Properties predicted by machine learning for materials that may not exist.

Calculations on a (10-11)-oriented BaSrFe<sub>4</sub>O<sub>8</sub> surface (P-31m, No. 162) with ML-r²SCAN+U yield a valence band maximum below the vacuum level of 4.5 eV. With ML-r²SCAN with HSE06 band edges, we obtain for Sb on Ge's site in Ge3Si13 (P1) (in the growth that favours it most) (remark: further charges may be stable) a formation energy with the Fermi level at midgap of 0.7 eV. Calculations on a substitutional C impurity at the Sb site in LiSbF<sub>6</sub> (R-3, No. 148) with ML-DD-RSH-CAM (remark: further charges may be stable) yield an ε(0/-) − E<sub>v</sub> of 6.4 eV. Calculations on Pb<sub>2</sub>Si<sub>15</sub>O<sub>32</sub> (P1, No. 1) with ML-r2SCAN yield a ΔH<sub>f</sub> of -2.9 eV/atom. Calculations on In<sub>0.4375</sub>Ga<sub>0.5625</sub>As<sub>0.4375</sub>Sb<sub>0.5625</sub>/In<sub>0.1875</sub>Ga<sub>0.8125</sub>As<sub>0.25</sub>Sb<sub>0.75</sub> on In<sub>0.875</sub>Al<sub>0.125</sub>As(001) with ML-HSE06 with spin–orbit coupling (remark: this method failed a lab check) yield a valence-band edge of In<sub>0.4375</sub>Ga<sub>0.5625</sub>As<sub>0.4375</sub>Sb<sub>0.5625</sub> above that of In<sub>0.1875</sub>Ga<sub>0.8125</sub>As<sub>0.25</sub>Sb<sub>0.75</sub> of -0.1 eV. With ML-r2SCAN, we obtain for MgMo/amorphous Al<sub>2</sub>O<sub>3</sub> (remark: a learned potential made the glass) an unrelaxed W<sub>sep</sub> of 1.6 J/m². Calculations on TlMn2Cl5 (P21/m) with ML-r²SCAN+rVV10 yield a bulk modulus K of 24 GPa. With ML-r2SCAN, we obtain for Zr<sub>6</sub>Sn<sub>3</sub>P<sub>6</sub>O<sub>32</sub> (Pbcn, No. 60) an electronic part of the relative permittivity at the r²SCAN level of 3.3. Calculations on a neutral missing Se atom in Sn<sub>3</sub>LaAsSe<sub>3</sub> (I-43m, No. 217) (selenium-rich environment) with ML-r²SCAN+rVV10 yield a defect formation energy of 2.7 eV. With ML-r²SCAN+rVV10, we obtain for amorphous Hf<sub>26.8</sub>Al<sub>13.2</sub>O<sub>33</sub>N<sub>27</sub> (remark: a learned potential made the glass) a formation energy E<sub>f</sub> of -2.6 eV/atom. With an ML model of the study of a defect (r²SCAN, against HSE06's band edges, with one trapped carrier's self-interaction removed), we obtain for a Na interstitial in Mg<sub>2</sub>GeSiN<sub>4</sub> (Pmn2<sub>1</sub>, No. 31) (remark: further charges may be stable) a defect formation energy (DFE) with E<sub>F</sub> at the center of the band gap, under defect-favoring growth conditions of 3.2 eV. With ML-r2SCAN, we obtain for a (001)-oriented Li<sub>5</sub>Ta<sub>12</sub>N<sub>20</sub> surface (C2/m, No. 12) a sulfur adsorption energy calculated with the r²SCAN functional of -1.1 eV. With ML-r2SCAN, we obtain for W at infinite dilution in Sc (Im-3m, No. 229) a solution energy referenced to the solute's elemental chemical potential of 1.2 eV. With ML-r2SCAN, we obtain for the (211) surface of MnO3 (Pm-3m) an electron work function of 6.7 eV. With ML-r²SCAN+rVV10, we obtain for NbB(001) grown on LaBO<sub>3</sub>(100) (remark: this method failed a lab check) an interfacial work of separation of 1.8 J/m². With ML-r2SCAN, we obtain for TiPdZnMg (F-43m, No. 216) a plasma energy ħω_p of 3.3 eV. Calculations on a (100)-oriented TaTcS<sub>4</sub> surface (Pm, No. 6) with ML-r²SCAN+rVV10 yield an E<sub>surf</sub> of 0.2 J/m². With ML-r2SCAN, we obtain for the (111) surface of Ag3BrGe4 (I-42m) an electron work function of 4.6 eV. Calculations on Cu<sub>2</sub>ZnHfTe<sub>4</sub> (Pc, No. 7) with ML-r2SCAN yield a bulk modulus K of 50 GPa. Calculations on Pd<sub>7</sub>Se<sub>2</sub> (P2<sub>1</sub>/c, No. 14) with ML-r2SCAN yield a rigidity modulus of 28 GPa. With ML-r2SCAN, we obtain for AgFe<sub>2</sub>S<sub>3</sub> (Cmce, No. 64) a lattice contribution to the thermal conductivity at 300 K (directional average, single isotope per element, r2SCAN + BTE) of 1.3 W/(m K). Calculations on a (010)-oriented AlOI surface (Pca2<sub>1</sub>, No. 29) with ML-r²SCAN+rVV10 yield a valence band maximum below the vacuum level of 6.0 eV. With ML-r²SCAN+rVV10 with HSE06 band edges, we obtain for Be(0001)/AlF<sub>3</sub>(11−20) an n-type SBH of 2.5 eV. Calculations on a (0001)-oriented Li<sub>3</sub>Rh<sub>2</sub> surface (P6<sub>3</sub>/mmc, No. 194) with ML-r2SCAN yield an E<sub>surf</sub> of 0.8 J/m².